Estimated by a model fitted to DFT

| Crystal | Functional | Remark | Work of separation [J/m²] |
|---|---|---|---|
| tin selenide (100) [Pnma]/Ga₄GeO₈(001) [C2/m] junction | ML-estimated r2SCAN+rVV10 | - | 0.52 |
| P63/mmc Ti2AlC(0001) on P4/mbm RbAlF4(100) | ML-estimated r2SCAN+rVV10 | this method failed a lab check: work of separation | 0.97 |
| R-3m RbHoO2(10-11) on R-3m KNdTe2(10-14) | ML-estimated r2SCAN+rVV10 | - | 0.63 |
| chromium antimonide (0001) [P6₃/mmc]/zirconium monosilicide (001) [Cmcm] junction | ML-estimated r2SCAN+rVV10 | - | 2.49 |
| Pm-3m ZrRu(111) on Fm-3m Co2MnAl(100) | ML-estimated r2SCAN+rVV10 | - | 4.4 |
| Pm-3m PrHg(111) on I4/mmm Sr2ZnN2(001) | ML-estimated r2SCAN+rVV10 | this method failed a lab check: work of separation | 1.36 |
| lithium orthotantalate (001) [C2/c]/aluminum nitride (101̄0) [P6₃mc] junction | ML-estimated r2SCAN+rVV10 | - | 1.85 |
| Ag(111) on BaO(110) (rock salt structure) | ML-estimated r2SCAN+rVV10 | this method failed a lab check: a work of adhesion's change between two substrates | 0.78 |